Machine-learning estimates, not calculations

At the estimated r²SCAN+rVV10 level, Pm-3m HoMg(100) on P63/m Nb3Te4(10-10) shows a work of separation of 2.21 J/m².